According to ML-r2SCAN+rVV10 with HSE06 band edges, cubic BN(110) covered by cubic LiBr(100) has a valence band offset E$_v$(LiBr) − E$_v$(BN) of 0.88 eV. According to ML-r2SCAN+rVV10 with HSE06 band edges, orthorhombic Sr$_2$GeSe$_4$(010) covered by cubic RbMnF$_3$(100) has a valence band offset E$_v$(RbMnF$_3$) − E$_v$(Sr$_2$GeSe$_4$) of -1.35 eV. At the ML-r2SCAN+rVV10 with HSE06 band edges level, monoclinic Y$_2$Si$_2$O$_7$(110) covered by orthorhombic Rb$_2$ZnCl$_4$(001) shows a valence band offset E$_v$(Rb$_2$ZnCl$_4$) − E$_v$(Y$_2$Si$_2$O$_7$) of -0.41 eV. According to ML-r2SCAN+rVV10 with HSE06 band edges, orthorhombic Ca$_2$Ge(100) covered by cubic AlP(110), fit 2 has a valence band offset E$_v$(AlP) − E$_v$(Ca$_2$Ge) of -1.56 eV. At the ML-r2SCAN+rVV10 with HSE06 band edges level, tetragonal Cu$_2$CdSnS$_4$(001) covered by cubic LiF(100) shows a valence band offset E$_v$(LiF) − E$_v$(Cu$_2$CdSnS$_4$) of -4.48 eV. At the ML-r2SCAN+rVV10 with HSE06 band edges level, orthorhombic GeS(100) covered by cubic K$_2$Te(111) shows a valence band offset E$_v$(K$_2$Te) − E$_v$(GeS) of 0.23 eV. At the ML-r2SCAN+rVV10 with HSE06 band edges level, F-43m BP(110) on P63mc BeO(10-10) shows a valence band offset E$_v$(BP) − E$_v$(BeO) of 3.70 eV. At the ML-r2SCAN+rVV10 with HSE06 band edges level, P42/mnm MgF2(101) on P-3m1 HfS2(0001) shows a valence band offset E$_v$(MgF$_2$) − E$_v$(HfS$_2$) of -3.62 eV.